Estimated by a model fitted to DFT

When orthorhombic Ag2SeO4(011) deposited on cubic LiI(110) is calculated with estimated r2SCAN+rVV10, the work of separation is 0.9 J m-2.

When Si2N2O(110) with a Ca(111) overlayer is calculated with estimated r2SCAN+rVV10 (remark: this method failed its lab check), the work of separation is 2.4 J m-2.

When cubic V3Si(100) deposited on cubic CsHgF3(110) is calculated with estimated r2SCAN+rVV10 (remark: this method failed a lab check: work of separation), the work of separation is 2.8 J m-2.

When monoclinic Ta2Te3(20-1) deposited on cubic Ir(110) is calculated with estimated r2SCAN+rVV10, the work of separation is 1.7 J m-2.

We ran estimated r2SCAN+rVV10 on hexagonal BeO(0001)A deposited on cubic NaCl(100) and found that its work of separation is 0.4 J m-2.

When Pbcn W2C(010) on F-43m BeS(110) is calculated with estimated r2SCAN+rVV10 (remark: this method failed a lab check: work of separation), the work of separation is 2.2 J m-2.

We ran estimated r2SCAN+rVV10 on Pnma IrSi(101) on P63/mmc TaS2(0001) and found that its work of separation is 1.2 J m-2.

We ran estimated r2SCAN+rVV10 on Pm-3m YZn(100) on P21/c Ba3As14(011) (remark: this method failed a lab check: work of separation) and found that its work of separation is 1.6 J m-2.

We ran estimated r2SCAN+rVV10 on orthorhombic YGe(001) deposited on cubic KBr(110) (remark: this method failed a lab check: work of separation) and found that its work of separation is 0.5 J m-2.

We ran estimated r2SCAN+rVV10 on tetragonal AlInP2(112) [zincblende (110)] deposited on rhombohedral RbTbSe2(10-11) and found that its work of separation is 0.4 J m-2.

When baddeleyite-type ZrO2(111) with a Ga(010) overlayer is calculated with estimated r2SCAN+rVV10 (remark: this method failed a lab check: a work of adhesion's change between two substrates), the work of separation is 0.7 J m-2.

When cubic CoSi(100) deposited on rhombohedral Zr3O(11-23) is calculated with estimated r2SCAN+rVV10, the work of separation is 4.1 J m-2.

When hexagonal La10Si8O3(10-10) deposited on cubic Laves phase HfMo2(111) is calculated with estimated r2SCAN+rVV10, the work of separation is 3.3 J m-2.

We ran estimated r2SCAN+rVV10 on Pm-3m Cu3Au(100) on I4/mmm MoSi2(001) and found that its work of separation is 3.7 J m-2.

When TiAl-terminated Ti3AlC(111) with a Cu(111) overlayer is calculated with estimated r2SCAN+rVV10 (remark: this method has passed no lab check, and failed one on pairs that react), the work of separation is 3.7 J m-2.

When CaCO3(10−14) with a RuAl(110) overlayer is calculated with estimated r2SCAN+rVV10 (remark: this method failed a lab check: a work of adhesion's change between two substrates), the work of separation is 0.7 J m-2.

When Fm-3m Al(111) on C2/c Al2Ge2O7(100) is calculated with estimated r2SCAN+rVV10 (remark: this method failed a lab check: work of separation), the work of separation is 1.6 J m-2.

We ran estimated r2SCAN+rVV10 on SiO2(001) [P41212] deposited on zircon-type GdVO4(110) and found that its work of separation is 2.1 J m-2.

When orthorhombic LaRh(010) deposited on monoclinic SrNb2O6(011) is calculated with estimated r2SCAN+rVV10 (remark: this method failed a lab check: work of separation), the work of separation is 1.2 J m-2.

We ran estimated r2SCAN+rVV10 on rock-salt NiO(100) deposited on rhombohedral KDyS2(0001) and found that its work of separation is 0.3 J m-2.

We ran estimated r2SCAN+rVV10 on R-3m CuInO2(01-12) on Pnnm OsP2(001) and found that its work of separation is 1.7 J m-2.

We ran estimated r2SCAN+rVV10 on cubic ZrB12(100) deposited on hexagonal AlN(11-20) (remark: this method failed a lab check: work of separation) and found that its work of separation is 3.6 J m-2.

We ran estimated r2SCAN+rVV10 on tetragonal ZrO2(100) deposited on tetragonal Ba2HfS4(001) and found that its work of separation is 0.6 J m-2.

We ran estimated r2SCAN+rVV10 on R-3 MgPdF6(01-12) on I41/a BaWO4(101) and found that its work of separation is 0.4 J m-2.

When rhombohedral AgScO2(01-12) deposited on orthorhombic LaAsTe(101) is calculated with estimated r2SCAN+rVV10, the work of separation is 0.9 J m-2.

We ran estimated r2SCAN+rVV10 on P63/mmc Hf(10-11) on R-3m Ba3V2O8(01-12) (remark: this method failed a lab check: work of separation) and found that its work of separation is 1.7 J m-2.

When face-centered cubic Ag(110) deposited on trigonal SrZn2P2(10-11) is calculated with estimated r2SCAN+rVV10 (remark: this method failed a lab check: work of separation), the work of separation is 1 J m-2.

We ran estimated r2SCAN+rVV10 on hexagonal NiSb(10-10) deposited on hexagonal WC(10-10) and found that its work of separation is 1.4 J m-2.

When Al-terminated AlB2(0001) with a RuAl(110) overlayer is calculated with estimated r2SCAN+rVV10 (remark: this method has passed no lab check, and failed one on pairs that react), the work of separation is 4.3 J m-2.

We ran estimated r2SCAN+rVV10 on hexagonal Cr2AlC(10-10) deposited on tetragonal PrOBr(001) (remark: this method failed a lab check: work of separation) and found that its work of separation is 0.3 J m-2.

We ran estimated r2SCAN+rVV10 on orthorhombic HfSi2(001) deposited on tetragonal ZrH2(101) and found that its work of separation is 2.2 J m-2.

When Pnma HfSi(001) on Fm-3m NdSb(100) is calculated with estimated r2SCAN+rVV10, the work of separation is 1.4 J m-2.